ML-r²SCAN+U gives triclinic NiNb3(PO4)6 [P1, triclinic] a ΔHf of -2.53 eV per atom. ML-r2SCAN gives monoclinic ScNb3Cr2Mo8W4 [C2/m, monoclinic] a ΔHf of 0.01 eV per atom. ML-r2SCAN predicts that cubic Mn-Ga-Ni-Sn compound MnGa2Ni12Sn3 [F-43m, cubic] has a ΔHf of -0.16 eV per atom. ML-r²SCAN+rVV10 predicts that orthorhombic strontium zinc oxide (Sr3ZnO4) [Pnma, orthorhombic] has a ΔHf of -2.66 eV per atom. ML-HSE06+D3 gives orthorhombic potassium chromium sulfide (K3Cr3S7) [Pbcn, orthorhombic] a ΔHf of -1.03 eV per atom. ML-r2SCAN gives orthorhombic SrYSc4In6Ir [Cmcm, orthorhombic] a ΔHf of -0.62 eV per atom. ML-r2SCAN gives orthorhombic cesium scandium oxide (CsSc3O5) [Cmcm, orthorhombic] a ΔHf of -3.43 eV per atom. ML-r2SCAN predicts that cubic Zn-Fe-Pd-Pt compound Zn12Fe4Pd3Pt [Im-3m, cubic] has a ΔHf of -0.18 eV per atom.